Estimates for ideal, clean interfaces

ML-predicted r²SCAN+rVV10 run on I41md NbAs(001) on Fddd TiSi2(010) finished: ideal work of separation = 3.72 J/m^2
ML-predicted r²SCAN+rVV10 run on Cu (111)/TiB (210) stack (remark: this method has passed no lab check, and failed one on pairs that react) finished: ideal work of separation = 3.39 J/m^2
ML-predicted r²SCAN+rVV10 run on hexagonal NbSe2 (0001) on a cubic Tl2PtCl6 (111) substrate (remark: this method failed a lab check: work of separation) finished: ideal work of separation = 0.32 J/m^2
ML-predicted r²SCAN+rVV10 run on cubic YN (100) on an antiperovskite Na3OCl (110) substrate finished: ideal work of separation = 0.8 J/m^2
ML-predicted r²SCAN+rVV10 run on Fm-3m Au(111) on Pm-3m CoAl(110) finished: ideal work of separation = 2.89 J/m^2
ML-predicted r²SCAN+rVV10 run on P3121 Te(10-10) on R-3m CuCrO2(1-102) finished: ideal work of separation = 0.59 J/m^2
ML-predicted r²SCAN+rVV10 run on Rh (001)/zinc blende-structured BN (110) stack (remark: this method failed its lab check) finished: ideal work of separation = 2.5 J/m^2
ML-predicted r²SCAN+rVV10 run on hexagonal TiB2 (10-12) on a hexagonal Pt2B (0001) substrate finished: ideal work of separation = 3.84 J/m^2
ML-predicted r²SCAN+rVV10 run on fcc Th (111) on a cubic Mo3Ga (111) substrate finished: ideal work of separation = 3.79 J/m^2
ML-predicted r²SCAN+rVV10 run on P63/mmc V2AlC(0001) on Cmcm VB(010) finished: ideal work of separation = 6.04 J/m^2
ML-predicted r²SCAN+rVV10 run on cubic Na2S (110) on a tetragonal SnO2 (100) substrate finished: ideal work of separation = 1.06 J/m^2
ML-predicted r²SCAN+rVV10 run on P42/mnm MoO2(101) on P4/mbm Hf3Ge2(110) finished: ideal work of separation = 3.62 J/m^2
ML-predicted r²SCAN+rVV10 run on cubic Hg3S2Cl2 (100) on a cubic KZnF3 (100) substrate finished: ideal work of separation = 0.51 J/m^2
ML-predicted r²SCAN+rVV10 run on fcc Ni (111) on a cubic LaTe (100) substrate finished: ideal work of separation = 2.3 J/m^2
ML-predicted r²SCAN+rVV10 run on AlB2-type YbSi2 (11-20) on a cubic Rb2SnCl6 (111) substrate (remark: this method failed a lab check: work of separation) finished: ideal work of separation = 0.59 J/m^2
ML-predicted r²SCAN+rVV10 run on R-3m PdCoO2(0001) on Fm-3m Cu(100) finished: ideal work of separation = 4.38 J/m^2
ML-predicted r²SCAN+rVV10 run on F-43m BAs(110) on P63mc BeO(11-20) finished: ideal work of separation = 0.32 J/m^2
ML-predicted r²SCAN+rVV10 run on P3121 IrGe4(10-11) on Fm-3m NaF(100) (remark: this method failed a lab check: work of separation) finished: ideal work of separation = 0.34 J/m^2
ML-predicted r²SCAN+rVV10 run on Pnma GdGaO3(100) on R-3c Ga2O3(01-12) finished: ideal work of separation = 1.66 J/m^2
ML-predicted r²SCAN+rVV10 run on P-62m TaN(10-11) on Pm-3m YAg(110) finished: ideal work of separation = 2.91 J/m^2
ML-predicted r²SCAN+rVV10 run on cubic TiW (110) [bcc (110)] on a cubic Si (110) substrate (remark: this method failed a lab check: work of separation) finished: ideal work of separation = 3.75 J/m^2
ML-predicted r²SCAN+rVV10 run on orthorhombic Ta5B6 (010) on a cubic YMg (110) substrate finished: ideal work of separation = 3.67 J/m^2
ML-predicted r²SCAN+rVV10 run on I41/amd YSi2(101) on Fm-3m Pt(100) finished: ideal work of separation = 4.76 J/m^2
ML-predicted r²SCAN+rVV10 run on hexagonal Hf5Ge3 (10-10) on a cubic BaO (100) substrate (remark: this method failed a lab check: work of separation) finished: ideal work of separation = 1.78 J/m^2